{"compound": "AlTa2C", "space_group": "R-3m", "system": "single Al ↔ Ta site swap, charge: 0", "method": "ML-DFT (r2SCAN)", "energy to exchange two nearby atoms [eV]": 2.20}
{"compound": "KLiZnP2O7", "space_group": "C2/c", "method": "ML-DFT (r2SCAN)", "hole mass [m_e]": 6.2}
{"compound": "Ni5Zn4Sb4", "space_group": "R3m", "method": "ML-DFT (PBEsol)", "formation energy [eV per atom]": -0.23}
{"compound": "ThOS(001) on top of BaMg2Bi2(10-11)", "method": "ML-r²SCAN+rVV10 with HSE06 band edges", "valence offset (film less substrate) [eV]": -2.61}
{"compound": "Bi5Ni5Sc3Pr2", "space_group": "Pc", "method": "ML-r²SCANh", "remark": "4f levels left out", "predicted band gap [eV]": 0.38}
{"compound": "BaHfAs2O8", "space_group": "P-1", "system": "Rb atom occupying a Ba lattice site", "method": "ML-DD-RSH-CAM", "remark": "further charges may be stable", "transition level above valence band (0/-1) [eV]": 2.45}
{"compound": "SrxPb1−xTiO3 (x = 0.5)/BaxSr1−xTiO3 (x = 0.5) heterojunction (substrate: La0.5Y0.5ScO3(001))", "method": "an ML model of a dielectric-dependent hybrid + spin-orbit coupling", "remark": "this method failed a lab check", "hole barrier from the first layer into the second [eV]": 0.64}
{"compound": "Pmmn Cu3Sn(021) on P-4m2 AlInP2(112) [zincblende (110)]", "method": "ML-r²SCAN+rVV10 with HSE06 band edges", "remark": "this method failed a lab check", "electron barrier [eV]": 1.03}